These calculated values have been blurred a little, so none is exact

We ran approximate HSE06 hybrid DFT on Nb on Hf's site next to Sc on Hf's site in monoclinic HfO2 [P21/c] and found that its transition level above valence band (+1/0) is 0.42 eV.